Neural-network predictions for real and hypothetical materials (not calculations):

When the Al(111)/Ni2B(101) (CuAl2 structure) interface is calculated with ML-r²SCAN+rVV10 (remark: this method failed a lab check), the W_sep is 3.8 J m⁻².
We ran ML-r²SCAN+rVV10 on the Ta(110)/TaN(10−11) (ε-TaN structure) interface (remark: this method failed a lab check) and found that its W_sep is 4.3 J m⁻².
We ran ML-r²SCAN+rVV10 on Ni(111) on N-ended Ta2N(0001) (ε-Fe2N structure) (remark: this method failed a lab check) and found that its W_sep is 2.8 J m⁻².
When the Au(001)/Nb2O5(100) (B-type pentoxide structure) interface is calculated with ML-r²SCAN+rVV10 (remark: this method failed a lab check), the W_sep is 0.6 J m⁻².